Estimates, from a fitted model

# ML-estimated band gap [eV]; ML-estimated energy of formation [eV per atom]; ML-estimated melting point [K]; ML-estimated tensile modulus [GPa]; ML-estimated bulk modulus [GPa]
RbSnS₃: 2.28 -0.86 892 27.4 19.1
MnZnSe2: 2.88 -0.84 1537 53 56
Cu₂ZnSnS₂.₂Se₁.₈: 1.29 -0.54 1172 72 65
PSI: 2.31 -0.18 509 21.6 13.2
W₀.₈PbS₀.₂O₄: 3.95 -1.85 1242 54 58
Nd4Se2.82S0.18N2: 1.75 -2.01 1866 92 71
Sc₃Fe₅O₁₂: 1.97 -2.54 1888 201 177
LiMo₃(PrO₃)₄: 1.06 -2.91 1824 167 143
Nd₄GaBiS₉: 2.03 -1.77 1557 77 64
SrTiSeS₂: 0.45 -1.80 1416 70 60
RuC₂ [Pnnm]: 1.51 0.26 1949 408 320
K₃Ta₂PSe₁₁: 1.67 -0.82 945 23.1 17.8
MnHg₃Te₂Cl₄: 2.54 -0.76 743 26.4 25.9
Cu₂Os₂O₇: 0.30 -0.98 1404 185 182
Rb₂ZnGe₂S₆ [Cc]: 3.05 -0.95 985 33.0 22.2
Al₀.₉₇Ga₀.₀₃P: 2.50 -0.80 2234 122 88